| Compound | Space group | Case | Theory | Remark | (0/-) CTL above the VBM [eV] |
|---|---|---|---|---|---|
| ZrAg2SeF10 | Pnma | point defect Mg_Se | ML-DFT-HSE06 | further charges may be stable | 1.21 |
| Ba2GaNbO6 | Fm-3m | W on Nb's site | ML-DFT-HSE06 | further charges may be stable | 4.25 |
| ordered CuAlTe1.5S0.5 | C2 | point defect La_Al | ML-r2SCAN+rVV10 with HSE06 band edges | further charges may be stable | 1.79 |
| CdTe | F-43m | point defect Li_Cd | ML-r2SCAN+rVV10 with HSE06 band edges | further charges may be stable | 0.06 |
| Tl8Cu16BiP7S32 | I-4 | point defect V_Cu | ML-DFT-HSE06 | further charges may be stable | 0.08 |
| ZrS2 | P-3m1 | point defect Cr_Zr | ML-DFT-HSE06 | further charges may be stable | 0.39 |
| BaYAgTe3 | Cmcm | point defect Sn_Te | ML-r2SCAN+rVV10 with HSE06 band edges | further charges may be stable | 0.62 |
| Ca2VN3 | C2/c | point defect N_i | ML-r2SCAN with HSE06 band edges | further charges may be stable | 1.77 |
| Fr3Sb3H6Br16Cl8 | P-1 | point defect H_i | ML-r2SCAN+rVV10 with HSE06 band edges | further charges may be stable | 1.92 |
| CaSi2O5 | P-1 | point defect Al_Si | ML-r2SCAN with HSE06 band edges | further charges may be stable | 1.55 |
| ZnInPTe | R3m | point defect V_Zn | ML-r2SCAN+rVV10 with HSE06 band edges | further charges may be stable | 0.16 |
| RuP2 | P21/c | point defect C_P | ML-DD-RSH-CAM | further charges may be stable | 0.34 |
| Ga27As26N | P1 | point defect As_i | ML-r2SCAN with HSE06 band edges | further charges may be stable | 0.70 |
| Cu2FeGaS4 | P2221 | point defect Mg_Cu | ML-DFT-HSE06 | further charges may be stable | 1.58 |
| BaMo4O8(PO4)2 | I-42m | point defect K_Ba | ML-DFT-HSE06 | further charges may be stable | 1.06 |
| stannite Cu2HgSnS4 | - | point defect B_Sn | ML-r2SCAN with HSE06 band edges | further charges may be stable | 0.01 |
| Ag2Zr(SeO3)2F2 | Cmce | point defect Ba_Zr | ML-r2SCAN with HSE06 band edges | further charges may be stable | 0.72 |
| Sr2CdAs2 | Cmc21 | point defect Li_As | ML-r2SCAN with HSE06 band edges | further charges may be stable | 0.92 |
| Ge2Si4As | P-3m1 | point defect Ga_Ge | ML-r2SCAN with HSE06 band edges | further charges may be stable | 0.05 |
| AlF3 | P4/mbm | point defect F_i | ML-r2SCAN with HSE06 band edges | further charges may be stable | 3.82 |
| ordered Ba0.25Ca0.75O | Cmmm | point defect C_O | ML-r2SCAN with HSE06 band edges | further charges may be stable | 2.85 |
| Ca2NF | Fd-3m | point defect S_F | ML-r2SCAN with HSE06 band edges | further charges may be stable | 0.71 |
| Ra5SrO6 | C2/m | point defect Ni_Sr | ML-DFT-HSE06 | further charges may be stable | 2.20 |
| Ca2HfS4 | Cmmm | point defect N_S | ML-r2SCAN+rVV10 with HSE06 band edges | further charges may be stable | 0.42 |